Estimated by a model fitted to DFT

compound  method  remark  result
Bi2O2S(021) (Pnnm) deposited on AgGaTe2(110) (I-42d)  ML-predicted r2SCAN+rVV10  -  work of separation (WoS) 0.3 J m⁻²
TaNi3(010) (Pmmn) deposited on NbTe4(111) (P4/mcc)  ML-predicted r2SCAN+rVV10  -  work of separation (WoS) 3.06 J m⁻²
Ti3O(10-10) (P-31c) deposited on HoTl(111) (Pm-3m)  ML-predicted r2SCAN+rVV10  -  work of separation (WoS) 2.79 J m⁻²
Ru4Si3(001) (Pnma) deposited on AlGaN2(100) (Pmc21) [wurtzite (11-20)]  ML-predicted r2SCAN+rVV10  this method failed a lab check: work of separation  work of separation (WoS) 2.3 J m⁻²
CaTi2O4(001) (Cmcm) deposited on TiS2(0001) (P-3m1)  ML-predicted r2SCAN+rVV10  this method failed a lab check: work of separation  work of separation (WoS) 1.87 J m⁻²
PtTe2(0001) (P-3m1) deposited on AgCuS(001) (Cmcm)  ML-predicted r2SCAN+rVV10  this method failed a lab check: work of separation  work of separation (WoS) 0.66 J m⁻²
WC(10-10) (P-6m2) deposited on Pd4S(100) (P-421c)  ML-predicted r2SCAN+rVV10  -  work of separation (WoS) 3.53 J m⁻²
VNi3(001) (I4/mmm) deposited on YNi2(110) (Fd-3m)  ML-predicted r2SCAN+rVV10  -  work of separation (WoS) 4.24 J m⁻²
Mo(111) (Im-3m) deposited on Zr2Ni(110) (I4/mcm)  ML-predicted r2SCAN+rVV10  -  work of separation (WoS) 4.12 J m⁻²
CrB(111) (Cmcm) deposited on WSi2(001) (I4/mmm)  ML-predicted r2SCAN+rVV10  -  work of separation (WoS) 3.63 J m⁻²
PbTiO3(210) (P4mm) deposited on GaAs(110) (F-43m)  ML-predicted r2SCAN+rVV10  -  work of separation (WoS) 0.7 J m⁻²
Ti3Al(0001) (P63/mmc) deposited on SrTl(111) (Pm-3m)  ML-predicted r2SCAN+rVV10  -  work of separation (WoS) 2.36 J m⁻²
Au(110) (Fm-3m) deposited on VTc(110) (Pm-3m)  ML-predicted r2SCAN+rVV10  -  work of separation (WoS) 3.77 J m⁻²
P21/m Ir4Si5(001) on P6/mmm TiB2(0001)  ML-predicted r2SCAN+rVV10  -  work of separation (WoS) 5.17 J m⁻²
LaSb(100) (Fm-3m) deposited on Co2Si(001) (Pnma)  ML-predicted r2SCAN+rVV10  -  work of separation (WoS) 2.05 J m⁻²
Mo(110) (Im-3m) deposited on La(0001) (P63/mmc)  ML-predicted r2SCAN+rVV10  -  work of separation (WoS) 3.13 J m⁻²
C2/m Ni3Sn4(20-1) on I4/mcm Ir3Si(110)  ML-predicted r2SCAN+rVV10  -  work of separation (WoS) 3.85 J m⁻²
Nb5Se4(100) (I4/m) deposited on PdTe2(0001) (P-3m1)  ML-predicted r2SCAN+rVV10  -  work of separation (WoS) 0.41 J m⁻²
P21/c Pd7Se2(001) on I41/amd ScVO4(101)  ML-predicted r2SCAN+rVV10  this method failed a lab check: work of separation  work of separation (WoS) 0.92 J m⁻²
Zr(0001) on OsO2(101)  ML-predicted r2SCAN+rVV10  this method has passed no lab check, and failed one on pairs that react  interfacial cleavage energy 5.55 J m⁻²
Ba2Nb5O9(001) (P4/mmm) deposited on Mo3Ga(110) (Pm-3n)  ML-predicted r2SCAN+rVV10  -  work of separation (WoS) 2.46 J m⁻²
Pnma Ni2Ge(100) on I-42m Cu2ZnGeS4(001)  ML-predicted r2SCAN+rVV10  this method failed a lab check: work of separation  work of separation (WoS) 1.56 J m⁻²
In(001) (I4/mmm) deposited on Ni(111) (Fm-3m)  ML-predicted r2SCAN+rVV10  -  work of separation (WoS) 2.52 J m⁻²
Pt2Te3(0001) (R-3m) deposited on MoSe2(0001) (P63/mmc)  ML-predicted r2SCAN+rVV10  this method failed a lab check: work of separation  work of separation (WoS) 0.3 J m⁻²
Pd5B2(100) (C2/c) deposited on WS2(0001) (P63/mmc)  ML-predicted r2SCAN+rVV10  this method failed a lab check: work of separation  work of separation (WoS) 1.13 J m⁻²
I4/mcm Cr5B3(101) on Cmcm FeAl6(001)  ML-predicted r2SCAN+rVV10  -  work of separation (WoS) 4.46 J m⁻²
Fm-3m TaC(100) on P-3m1 Ti2O(01-11)  ML-predicted r2SCAN+rVV10  -  work of separation (WoS) 2.78 J m⁻²
Hf5Te4(110) (I4/m) deposited on NaCl(100) (Fm-3m)  ML-predicted r2SCAN+rVV10  this method failed a lab check: work of separation  work of separation (WoS) 0.41 J m⁻²
I41md TaAs(101) on R3m GeTe(11-20)  ML-predicted r2SCAN+rVV10  this method failed a lab check: work of separation  work of separation (WoS) 1.42 J m⁻²
PtSb(10-11) (P63/mmc) deposited on V3Sb(110) (Pm-3n)  ML-predicted r2SCAN+rVV10  -  work of separation (WoS) 4.42 J m⁻²
ZrMo2O8(001) (C2/c) deposited on CuAlSe2(110) (I-42d)  ML-predicted r2SCAN+rVV10  -  work of separation (WoS) 0.75 J m⁻²
NiAl(110) on MoN(0001)  ML-predicted r2SCAN+rVV10  this method has passed no lab check, and failed one on pairs that react  interfacial cleavage energy 2.89 J m⁻²